These calculated values have been blurred a little, so none is exact.

Our approximate HSE06 + SOC estimate of the valence band offset of MgS$_{0.8125}$Se$_{0.1875}$ with respect to ZnSe for the MgS$_{1-x}$Se$_x$ (x = 0.1875)/ZnSe heterojunction, strained to ZnSe (001) is about -1.35 eV.
The approximate dielectric-dependent hybrid + SOC prediction for the valence band offset of K$_{0.5}$Na$_{0.5}$NbO$_3$ with respect to KTaO$_3$ of the K$_x$Na$_{1-x}$NbO$_3$ (x = 0.5)/KTaO$_3$ heterojunction, strained to SrTiO$_3$ (001) is about 0.12 eV.
The approximate HSE06 + SOC value of the valence band offset of GaAs$_{0.8125}$P$_{0.1875}$ with respect to GaAs$_{0.3125}$P$_{0.5}$Sb$_{0.1875}$ for the GaAs$_{1-x}$P$_x$ (x = 0.1875)/GaAs$_{0.3125}$P$_{0.5}$Sb$_{0.1875}$ heterojunction, strained to GaAs$_{0.8125}$P$_{0.1875}$ (001) is about -0.18 eV.
Note on the β-Al$_{0.25}$In$_{0.25}$Ga$_{1.5}$O$_3$/β-AlGaO$_3$ heterojunction, strained to β-Ga$_2$O$_3$ (001) (remark: this method failed a lab check: barrier for holes): valence band offset of β-Al$_{0.25}$In$_{0.25}$Ga$_{1.5}$O$_3$ with respect to β-AlGaO$_3$ with approximate dielectric-dependent hybrid + SOC is about 0.1 eV.
For the β-Al$_{0.25}$In$_{0.5}$Ga$_{1.25}$O$_3$/β-Al$_{0.25}$In$_{0.25}$Ga$_{1.5}$O$_3$ heterojunction, strained to β-Al$_{0.25}$In$_{0.5}$Ga$_{1.25}$O$_3$ (010) (remark: this method failed a lab check: barrier for holes), we find the approximate dielectric-dependent hybrid + SOC valence band offset of β-Al$_{0.25}$In$_{0.5}$Ga$_{1.25}$O$_3$ with respect to β-Al$_{0.25}$In$_{0.25}$Ga$_{1.5}$O$_3$ to be about 0.04 eV.
The valence band offset of BiInO$_3$ with respect to SrHfO$_3$ for the BiInO$_3$/SrHfO$_3$ heterojunction, strained to BiInO$_3$ (001), according to approximate dielectric-dependent hybrid + SOC, is about 1.38 eV.
What does approximate HSE06 + SOC give for the valence band offset of In$_{0.75}$Ga$_{0.25}$As with respect to In$_{0.375}$Ga$_{0.625}$As of the In$_x$Ga$_{1-x}$As (x = 0.75)/In$_x$Ga$_{1-x}$As (x = 0.375) heterojunction, strained to InP (001)? -0.03 eV.
The approximate HSE06 + SOC result for the valence band offset of Si$_{0.4375}$Ge$_{0.5625}$ with respect to Si of the Si$_{1-x}$Ge$_x$ (x = 0.5625)/Si heterojunction, strained to Si$_{0.25}$Ge$_{0.75}$ (001) is about 0.15 eV.
Approximate HSE06 + SOC puts the valence band offset of Al$_{0.875}$Ga$_{0.125}$Sb with respect to GaSb for the Al$_x$Ga$_{1-x}$Sb (x = 0.875)/GaSb heterojunction, strained to GaSb (001) at about -0.5 eV.
For the Al$_x$Ga$_{1-x}$As (x = 0.4375)/MgS heterojunction, strained to GaAs (110), approximate HSE06 + SOC gives the valence band offset of Al$_{0.4375}$Ga$_{0.5625}$As with respect to MgS as 2.51 eV.
According to approximate HSE06 + SOC, the valence band offset of Si$_{0.78125}$Ge$_{0.21875}$ with respect to Si$_{0.9375}$Ge$_{0.0625}$ for the Si$_{1-x}$Ge$_x$ (x = 0.21875)/Si$_{1-x}$Ge$_x$ (x = 0.0625) heterojunction, strained to Si (001) equals about 0.22 eV.
Method: approximate HSE06 + SOC; property: valence band offset of In$_{0.125}$Al$_{0.875}$P with respect to Al$_{0.1875}$Ga$_{0.8125}$P; structure: the In$_x$Al$_{1-x}$P (x = 0.125)/Al$_x$Ga$_{1-x}$P (x = 0.1875) heterojunction, strained to GaP (001); value: about -0.35 eV.
The value we adopt for the approximate HSE06 + SOC valence band offset of In$_{0.9375}$Al$_{0.0625}$As$_{0.9375}$Sb$_{0.0625}$ with respect to In$_{0.6875}$Al$_{0.1875}$Ga$_{0.125}$As of the In$_{0.9375}$Al$_{0.0625}$As$_{0.9375}$Sb$_{0.0625}$/In$_{0.6875}$Al$_{0.1875}$Ga$_{0.125}$As heterojunction, strained to InP (110) is about 0.31 eV.
